Estimated by a model fitted to DFT

We ran ML-estimated HSE06 on F on O's site next to interstitial Co in ceria (CeO2) in Fm-3m and found that its binding energy (positive if they attract) (F_O(+1) + Co_i(-1) → F_O–Co_i(0)) is 0.42 eV.

We ran ML-predicted HSE06 on Re on Hf's site next to interstitial H in monoclinic HfO2 in P21/c and found that its binding energy (positive if they attract) (Fermi level at mid-gap) is -0.15 eV.